Estimated by a model fitted to DFT

ML-HSE predicts that Y on Hf's site next to interstitial Co in monoclinic HfO2 (P21/c) has a binding energy (positive if they attract) (Y_Hf(-1) + Co_i(0) → Y_Hf–Co_i(-1)) of 0.22 eV.